Machine-learning estimates, not calculations

estimated HSE06 predicts that a nearest-neighbor pair of a Se_C substitution and O at a Si site in 4H-SiC (remark: shallow levels aren't counted) has an energy of the +2/+1 transition below the conduction band bottom of 1.41 eV. surrogate HSE06 gives Mn in place of one Si atom paired with N replacing an O atom in hafnon, HfSiO4 a binding energy (positive if they attract) (between neutral defects) of 1.1 eV. ML-predicted HSE06 gives an extra, interstitial H atom beside Cd on the Hf site in HfO2 in Pca21 a binding energy (positive if they attract) (Cd_Hf(-2) + H_i(+1) → Cd_Hf–H_i(-1)) of 0.83 eV. estimated HSE06 predicts that Hf on Al's site next to Mn on Al's site in wurtzite AlN has a binding energy (positive if they attract) (Hf_Al(+1) + Mn_Al(-1) → Hf_Al–Mn_Al(0)) of 0.75 eV. estimated r2SCAN predicts that Pd_int with charge +1 in C in Fd-3m (diamond-cubic) has a migration barrier of 2.57 eV. ML-estimated HSE06 gives a complex of a V_Zr vacancy and a Ni_i interstitial in monoclinic ZrO2 (remark: shallow levels aren't counted) a transition level above valence band (-1/-2) of 1.78 eV. estimated HSE06 gives a complex of Sr in place of one Al atom and an O interstitial in sapphire (Al2O3) a binding energy (positive if they attract) (between neutral defects) of 1.55 eV. ML-predicted HSE06 predicts that diffusing Mo interstitials in the +3 charge state in CdTe (zinc-blende) has a migration enthalpy of 1.31 eV. surrogate HSE06 gives one C atom in place of a host O atom as a nearest neighbour of the Be_Si substitutional defect in α-quartz SiO2 a binding energy (positive if they attract) (between neutral defects) of 5.38 eV. surrogate HSE06 predicts that interstitial Be next to interstitial Cr in silicon has a binding energy associated with Be_i(+1) + Cr_i(+1) → Be_i–Cr_i(+2) of 0.39 eV. surrogate HSE06 gives Ti at an In site beside C substituting for In in bixbyite In2O3 (remark: shallow levels aren't counted) a location of ε(+3/+2) above the valence band edge of 0.22 eV. ML-HSE06 gives Si replacing a B atom next to interstitial Co in h-BN in P63/mmc (remark: shallow levels aren't counted) a transition level below conduction band (0/-1) of 0.19 eV. ML-predicted HSE06 gives the Y_Ga-Na_i pair in β-Ga2O3 a binding energy (positive if they attract) (between neutral defects) of 0.08 eV. ML-HSE06 predicts that the As_Zr-Te_O pair in Hf0.5Zr0.5O2 in hafnia's polar orthorhombic form, with Hf and Zr in alternate (001) planes (remark: shallow levels aren't counted) has a thermodynamic charge transition level (-3/-5) from the valence band of 5.53 eV.